# ML estimates for possibly hypothetical materials (not simulated directly)

Compound & Symmetry & Method & Zero point energy [meV/atom] \\
\hline
Sc$_2$S$_3$ & R3m, rhombohedral & ML-r2SCAN+rVV10 & 42.4 \\
Y$_2$CaTe$_4$ & Fd$\bar{3}$m, cubic & ML-r2SCAN+rVV10 & 21.1 \\
ordered CaTe$_{0.2}$Se$_{0.8}$ & Immm, orthorhombic & ML-r2SCAN+rVV10 & 27.3 \\
NiMn$_2$Se$_2$O$_{10}$ & P$\bar{1}$, triclinic & ML-r2SCAN+U & 75 \\
SrZrV$_2$O$_8$ & I$\bar{4}$m2, tetragonal & ML-DFT-r2SCAN & 71.8 \\
Ga8Pd8Pt7Rh & Pnma & ML-DFT-r2SCAN & 25.6 \\
NaBeBO$_3$ & P2$_1$/c, monoclinic & ML-DFT-r2SCAN & 106 \\
GeO & Pnma & ML-r2SCAN+rVV10 & 54.6 \\
KRb3Na4Sm4Sb4O20 & P4/nmm & ML-DFT-r2SCAN & 56.3 \\
CdMn7In16O32 & Cm & ML-r2SCAN+U & 58.4 \\
ordered Mg$_{0.2}$Hg$_{0.8}$Se & R3m, rhombohedral & ML-r2SCAN+rVV10 & 21.8 \\
Ga4TiO8 & C2/m & ML-DFT-r2SCAN & 73.0 \\